Task: estimate the ML-r²SCAN+U result for tetragonal Cs₂VI₂Br₄ (I4/mmm).
Answer: valence-band hole effective mass 1.38 m0